Surrogate-model predictions for possibly hypothetical materials (not simulated directly)

ML-r²SCAN+rVV10 with HSE06 band edges run on KGaSb4 in Pnma, K-site Ni (Ni_K) (remark: further charges may be stable) finished: acceptor ionization energy (1-/0) = 0.34 eV
ML-hybrid DFT (HSE06) run on RhF3 in R-3c, O on F's site (remark: further charges may be stable) finished: acceptor ionization energy (1-/0) = 2.53 eV
ML-r²SCAN with HSE06 band edges run on Zn4As6N12S in I-43m, Zn-site Y (Y_Zn) (remark: further charges may be stable) finished: acceptor ionization energy (1-/0) = 3.56 eV
ML-hybrid DFT (HSE06) run on SrMg2S3 in P-3m1, Mg-site Li (Li_Mg) (remark: further charges may be stable) finished: acceptor ionization energy (1-/0) = 0.28 eV
ML-r²SCAN+rVV10 with HSE06 band edges run on MoS2 in P63/mmc, Nd on Mo's site (remark: further charges may be stable; 4f levels left out) finished: acceptor ionization energy (1-/0) = 0.20 eV
ML-DD-RSH-CAM run on KNa2AuO2 in C2/c, Au-on-K antisite (Au_K) (remark: further charges may be stable) finished: acceptor ionization energy (1-/0) = 3.47 eV
ML-hybrid DFT (HSE06) run on Cu6Hg3As4S12 in R3, As-site C (C_As) (remark: further charges may be stable) finished: acceptor ionization energy (1-/0) = 0.11 eV
ML-r²SCAN with HSE06 band edges run on Ca3ZrGe2O9 in P2_1/c, Zr-site Al (Al_Zr) (remark: further charges may be stable) finished: acceptor ionization energy (1-/0) = 1.56 eV
ML-r²SCAN with HSE06 band edges run on BaCuSF in P4/nmm, Cu-site Mn (Mn_Cu) (remark: further charges may be stable) finished: acceptor ionization energy (1-/0) = 2.55 eV
ML-DD-RSH-CAM run on Ag2MgGeSe4 in I-4, Mg-on-Se antisite (Mg_Se) (remark: further charges may be stable) finished: acceptor ionization energy (1-/0) = 1.87 eV
ML-hybrid DFT (HSE06) run on SrCuAs in P6_3/mmc, H interstitial (H_i) (remark: further charges may be stable) finished: acceptor ionization energy (1-/0) = 0.00 eV
ML-DD-RSH-CAM run on In5As3S3 in Pmm2, S vacancy (remark: further charges may be stable) finished: acceptor ionization energy (1-/0) = 1.48 eV
ML-r²SCAN with HSE06 band edges run on Cs3K2RbAt6 in P-3m1, Rb-site Ca (Ca_Rb) (remark: further charges may be stable) finished: acceptor ionization energy (1-/0) = 4.06 eV
ML-r²SCAN with HSE06 band edges run on ZnAlAsSe in R3m, N on Se's site (remark: further charges may be stable) finished: acceptor ionization energy (1-/0) = 0.06 eV
ML-DD-RSH-CAM run on BaBi2O4 in C2/m, Ba-site La (La_Ba) (remark: further charges may be stable) finished: acceptor ionization energy (1-/0) = 4.57 eV
ML-r²SCAN with HSE06 band edges run on BaSr2O3 in Immm, Ba-site K (K_Ba) (remark: further charges may be stable) finished: acceptor ionization energy (1-/0) = 0.55 eV
ML-r²SCAN with HSE06 band edges run on KLiZnGeP4 in I-4, interstitial P (remark: further charges may be stable) finished: acceptor ionization energy (1-/0) = 1.13 eV
ML-hybrid DFT (HSE06) run on BPS4 in I222, S-site As (As_S) (remark: further charges may be stable) finished: acceptor ionization energy (1-/0) = 2.19 eV
ML-r²SCAN with HSE06 band edges run on Y2SnS4 in C2/m, Y-on-S antisite (Y_S) (remark: further charges may be stable) finished: acceptor ionization energy (1-/0) = 1.33 eV
ML-hybrid DFT (HSE06) run on ScPS4 in I4_1/acd, Sc-site Mg (Mg_Sc) (remark: further charges may be stable) finished: acceptor ionization energy (1-/0) = 0.55 eV
ML-hybrid DFT (HSE06) run on TiGeF8 in R-3, Ti interstitial (Ti_i) (remark: further charges may be stable) finished: acceptor ionization energy (1-/0) = 6.28 eV
ML-hybrid DFT (HSE06) run on BaIn2O4 in P2_1/m, In-site Mg (Mg_In) (remark: further charges may be stable) finished: acceptor ionization energy (1-/0) = 0.61 eV
ML-hybrid DFT (HSE06) run on Al4Ag4TeS6O in C2, Te vacancy (V_Te) (remark: further charges may be stable) finished: acceptor ionization energy (1-/0) = 2.04 eV
ML-r²SCAN+rVV10 with HSE06 band edges run on RbAgSe4 in P2_12_12_1, C interstitial (C_i) (remark: further charges may be stable) finished: acceptor ionization energy (1-/0) = 1.41 eV
ML-r²SCAN with HSE06 band edges run on Ba2Ti4O9F2 in C2/m, Ti-site Ho (Ho_Ti) (remark: further charges may be stable; 4f levels left out) finished: acceptor ionization energy (1-/0) = 1.03 eV
ML-r²SCAN with HSE06 band edges run on calcium titanate-type MgAl2O4, Mg-site Li (Li_Mg) (remark: further charges may be stable) finished: acceptor ionization energy (1-/0) = 1.52 eV
ML-DD-RSH-CAM run on La2O2Te in I4/mmm, La-site Mg (Mg_La) (remark: further charges may be stable) finished: acceptor ionization energy (1-/0) = 0.05 eV
ML-r²SCAN+rVV10 with HSE06 band edges run on Sb3AsSe6 in P-1, Se-site N (N_Se) (remark: further charges may be stable) finished: acceptor ionization energy (1-/0) = 0.08 eV
ML-r²SCAN+rVV10 with HSE06 band edges run on CuZn2AlTe4 in I-42m, Co on Zn's site (remark: further charges may be stable) finished: acceptor ionization energy (1-/0) = 1.36 eV
ML-hybrid DFT (HSE06) run on YSbSe3 in P2_1/m, Se-site N (N_Se) (remark: further charges may be stable) finished: acceptor ionization energy (1-/0) = 0.02 eV
ML-hybrid DFT (HSE06) run on Si7MoSe16 in P-6m2, Se vacancy (V_Se) (remark: further charges may be stable) finished: acceptor ionization energy (1-/0) = 1.51 eV
ML-r²SCAN with HSE06 band edges run on BaCu6Ge2S8 in Pbcm, N on S's site (remark: further charges may be stable) finished: acceptor ionization energy (1-/0) = 0.23 eV